Estimates, from a fitted model

For each compound: ML-estimated bulk modulus [GPa]; ML-estimated mean atomic volume [Å³]; ML-estimated formation enthalpy [eV/atom]
BaFe4Sb11.6Yb0.4 is 87, 23.1, -0.26
ZnBi2S4 is 36.8, 24.5, -0.50
CoSi12 is 109, 16.27, -0.05
Sr(WO3)2 is 112, 13.64, -2.51
TmMg12Ru4 is 72, 19.33, -0.14
Na2P5RuS15 (P2_1/m, monoclinic) is 17.1, 23.4, -0.51
NdMnAsO0.9F0.1 is 75, 18.45, -2.06
YbSrGe4N7 (P6_3mc, hexagonal) is 150, 12.81, -0.71
Na8IrWO9 is 63, 12.22, -1.83
La5Lu3O12 is 138, 15.69, -3.81
ZrNb3H6 (R-3, rhombohedral) is 149, 9.32, -0.38
CrSi2AgO6 is 138, 10.98, -2.49
Pr4Gd2Sn4O17 is 172, 13.62, -3.03
FeLaO6W is 131, 12.75, -2.60
La0.9Ce0.1Ge0.961 is 66, 27.1, -0.92
La2Sn4As6C is 57, 24.5, -0.47
Ba4Li3La3Zn2S12 is 51, 24.1, -2.05
V3N is 232, 11.31, -0.73
ScFe is 100, 16.26, -0.16
Ti0.77S0.23 is 139, 15.56, -0.84
Au2Sn2O7 is 140, 12.53, -1.02
BeSnSb2 (I-42d, tetragonal) is 55, 27.2, -0.01
In2RuH6 is 49.9, 10.34, 0.01
SbBrO is 25.0, 22.5, -1.13